{"compound": "Mn3Zn11", "space_group": "Immm", "method": "ML-DFT-r2SCAN", "√⟨v_F²⟩ [×10⁵ m/s]": 5.1}
{"compound": "SnAs₂H₁₂C₄SN₂", "space_group": "P2₁", "method": "ML-DFT-r2SCAN", "hole DOS mass m_dh [m_e]": 4}
{"compound": "Sn₂VTe₄", "space_group": "Cm", "method": "ML-DFT-r2SCAN", "average acoustic velocity [km/s]": 1.8}
{"compound": "chalcopyrite MgSiSb₂", "system": "Dy substituting for Mg (Dy(Mg)), growth conditions giving the lowest defect formation energy", "method": "ML-r2SCAN with HSE06 band edges", "remark": "further charges may be stable", "formation energy at the VBM for charge state +2 [eV]": 1.6}
{"compound": "K2Nb3SbO11", "space_group": "P1", "method": "ML-r2SCAN shifted to the HSE06 gap", "predicted offset of the absorption onset above the band gap [eV]": 0.32}
{"compound": "MgPt₂GeSeS₃", "space_group": "P1", "method": "ML-r2SCAN+SOC", "conduction-band spin-splitting coefficient α [eV Å]": 0.334}
{"compound": "(101̄0)-oriented Cs₂TcF₆ surface", "space_group": "P3̄m1", "method": "ML-DFT-r2SCAN", "filled surface-state level above E_v [eV]": 0.14}
{"compound": "film of Pbcn V₂C(111) on Pm3̄m LiTl(111), coincidence cell 2", "method": "ML-r2SCAN+rVV10", "work function difference (V₂C minus LiTl) [eV]": 0.3}